Approximate values from a learned model for real and hypothetical materials (not simulated directly):

Zr22C46N16H16 glass (ρ = 2.214 g/cm³)
functional: ML-r²SCAN+rVV10
remark: a learned potential made the glass
Young's modulus: 167 GPa

amorphous Co74W21Zr5
functional: ML-r2SCAN meta-GGA
remark: a learned potential made the glass; the modulus is about 15% above a fully relaxed glass's
Young's modulus: 174 GPa

Ga19Ge42Te19S20 glass
functional: ML-r²SCAN+rVV10
remark: a learned potential made the glass
Young's modulus: 50 GPa

Hf0.66Si0.34O1.405N0.396 glass
functional: ML-r²SCAN+rVV10
remark: a learned potential made the glass
Young's modulus: 135 GPa

amorphous Se61Hf39 oxide
functional: ML-r²SCAN+rVV10
remark: a learned potential made the glass
Young's modulus: 57 GPa

amorphous Zr48Ti43Bi9 oxide
functional: ML-r²SCAN+rVV10
remark: a learned potential made the glass
Young's modulus: 123 GPa

Fe88Zn8Ni4 glass
functional: ML-r2SCAN meta-GGA
remark: a learned potential made the glass; the modulus is about 15% above a fully relaxed glass's
Young's modulus: 140 GPa

amorphous Hf59Ti25Sr16 oxide
functional: ML-r²SCAN+rVV10
remark: a learned potential made the glass
Young's modulus: 119 GPa